Machine-learning estimates, not calculations

θ-Al2O3, complex of a hafnium atom occupying an aluminum site and a nickel atom at an interstitial site by ML-HSE06 => energy gain upon Hf_Al(+1) + Ni_i(+2) → Hf_Al–Ni_i(+3) -1.16 eV